Estimates, from a fitted model

Columns: ML-estimated bulk modulus [GPa]; ML-estimated Debye temperature [K]; ML-estimated heat of formation [eV/atom]; ML-estimated coefficient of thermal expansion [10⁻⁶/K]; ML-estimated coefficient of thermal conductivity [W/m·K]
RbMnPO3 = 53, 346, -2.3, 16.4, 1.83
Zn2V2S7 = 40.3, 280, -0.8, 10.8, 1.76
Ti0.8V0.2B1.97 = 247, 1156, -1.0, 7.2, 66
V2MgB = 132, 576, -0.34, 8.3, 36.2
Zr6N5 = 216, 547, -1.8, 7.2, 22.7
NaFe(CO3)2 = 68, 494, -1.7, 15.8, 5.3
ZrS22 = 10.4, 193, -0.22, 25.6, 1.90
BaCu2Ge2 = 64, 290, -0.38, 16.5, 31.0
Pb1.38Ti0.62Pt = 107, 188, -0.45, 11.0, 2.02
EuPd0.9Au2.1B0.48 = 103, 171, -0.58, 14.6, 15.7
AgGdTe2 (Fm-3m) = 43.8, 177, -1.0, 14.6, 0.87
Sn7Fe2.4Pt0.6 = 97, 282, -0.10, 16.5, 7.8
ZnAsSe3 = 31.9, 199, -0.36, 13.2, 1.29
FeCO3F = 60, 453, -1.8, 12.6, 5.1
F = 4.01, 157, -0.22, 44.1, 2.33